ML-r²SCAN+rVV10 predicts that amorphous Si53Mg36Al11 oxide (remark: a learned potential made the glass) has a Young's modulus of 92 GPa. ML-r2SCAN meta-GGA predicts that a-Nb8Zr5B20P67 (remark: a learned potential made the glass; the modulus is about 15% above a fully relaxed glass's) has a Young's modulus of 95 GPa. ML-r²SCAN+rVV10 predicts that amorphous 90GeO2·6ZnO·4HfO2 (remark: a learned potential made the glass) has a Young's modulus of 47 GPa. ML-r²SCAN+rVV10 gives amorphous 25Ta2O5·42.5SiO2·32.5HfO2 (remark: a learned potential made the glass) a Young's modulus of 84 GPa. ML-r²SCAN+rVV10 predicts that a-In19Te16Se65 (remark: a learned potential made the glass) has a Young's modulus of 22 GPa. ML-r2SCAN meta-GGA gives amorphous Co45Zr42Ni13 alloy (remark: a learned potential made the glass; the modulus is about 15% above a fully relaxed glass's) a Young's modulus of 100 GPa. ML-r²SCAN+rVV10 gives a-Ge38Se46S16 (remark: a learned potential made the glass) a Young's modulus of 21 GPa. ML-r²SCAN+rVV10 predicts that amorphous 75.4Al2O3·24.6ZrO2 (remark: a learned potential made the glass) has a Young's modulus of 157 GPa. ML-r²SCAN+rVV10 gives a-Al0.73Si0.27O1.109N0.35 (remark: a learned potential made the glass) a Young's modulus of 162 GPa. ML-r²SCAN+rVV10 gives a-Si0.8Mg0.13B0.07O0.716N0.746 (remark: a learned potential made the glass) a Young's modulus of 152 GPa. ML-r²SCAN+rVV10 gives amorphous 87K2O·13Bi2O3 (remark: a learned potential made the glass) a Young's modulus of 25 GPa. ML-r²SCAN+rVV10 predicts that a-Ge34Sb28Te38 (remark: a learned potential made the glass) has a Young's modulus of 31 GPa. ML-r²SCAN+rVV10 predicts that amorphous 53.7B2O3·37.4TiO2·8.9P2O5 (remark: a learned potential made the glass) has a Young's modulus of 46 GPa. ML-r²SCAN+rVV10 predicts that amorphous Bi37Al27Te27W9 oxide (remark: a learned potential made the glass) has a Young's modulus of 53 GPa. ML-r²SCAN+rVV10 gives amorphous Al42Ba34B24 oxynitride with 94% N (remark: a learned potential made the glass) a Young's modulus of 66 GPa. ML-r2SCAN meta-GGA predicts that amorphous Fe69Ni24Y7 alloy (remark: a learned potential made the glass; the modulus is about 15% above a fully relaxed glass's) has a Young's modulus of 123 GPa.